Machine-learning estimates, not calculations

With surrogate HSE06, we obtain for a nearest-neighbor pair of a Mn atom at an interstitial site and substitutional Ta on the Ga sublattice in wurtzite GaN (P63mc) (remark: shallow levels aren't counted) a ε(+1/0) above the valence band maximum of 2.87 eV.

With estimated HSE06, we obtain for the 1NN complex of the O vacancy with Ga at a site normally held by Si in hafnon (HfSiO4) a neutral binding energy of 3.67 eV.

Calculations on Ge migration by the interstitial mechanism in ZnS (F-43m) (zinc-blende, charge +2) with ML-predicted HSE06 yield a migration barrier of 0.94 eV.

Calculations on the 1NN complex of Fe at an interstitial site with substitutional N on the O site in wurtzite BeO (P63mc) with surrogate HSE06 yield a binding energy at E_F = mid-gap of 1.79 eV.

With ML-estimated HSE06, we obtain for a nearest-neighbor pair of S at an O site and B replacing a Si atom in Si2N2O (Cmc21) a binding energy (positive if they attract) (B_Si(0) + S_O(0) → B_Si–S_O(0)) of 1.95 eV.

With ML-HSE06, we obtain for a vacancy of S next to interstitial Li in molybdenite (MoS2) (P63/mmc) a binding energy associated with v_S(0) + Li_i(+1) → v_S–Li_i(+1) of 0.27 eV.

Calculations on As(O) diffusing via V(O), q = +1 in θ-Al2O3 with estimated HSE06 yield a hopping barrier for long-range diffusion of 2.82 eV.

With estimated HSE06, we obtain for the first-neighbour pair formed by Li at a site normally held by Ga and the Co_i defect in zinc-blende GaAs (F-43m) (remark: shallow levels aren't counted) a ε(0/-1) above the valence band maximum of 0.07 eV.

With ML-predicted HSE06, we obtain for the Y_Al-O_i complex in wurtzite AlN a binding energy (positive if they attract) (Y_Al(0) + O_i(0) → Y_Al–O_i(0)) of 0.57 eV.

Calculations on an O vacancy beside Zn in place of one Si atom in α-quartz SiO2 with ML-estimated HSE06 yield a binding energy associated with Zn_Si(-1) + v_O(+2) → Zn_Si–v_O(+1) of 4.08 eV.

With surrogate HSE06, we obtain for interstitial Fe beside Mo substituting for W in 2H-WSe2 an equilibrium binding energy at the valence band's top of -0.04 eV.

With surrogate HSE06, we obtain for Cl on C's site next to N on C's site in 4H-SiC a binding energy (positive if they attract) (Cl_C(+2) + N_C(+1) → Cl_C–N_C(+3)) of -0.68 eV.

Calculations on one Fe atom in place of a host Sn atom with the C_Sn substitutional defect as its nearest neighbour in rutile SnO2 (P42/mnm) with ML-predicted HSE06 yield a binding energy for all-neutral constituents of 0.35 eV.

With ML-HSE06, we obtain for a complex of Hf at a Ca site and Ni in place of one Ca atom in CaF2 (Fm-3m) a binding energy of the pair in charge state -1 of 1.38 eV.

With surrogate HSE06, we obtain for the Mn_C–V_C complex [-2] in C (Fd-3m) (diamond-cubic) an activation energy for migration of 6.98 eV.

Calculations on one Ti atom in place of a host Hf atom immediately neighbouring an interstitial K atom in monoclinic HfO2 with estimated HSE06 yield a binding energy of the +1 complex of 0.41 eV.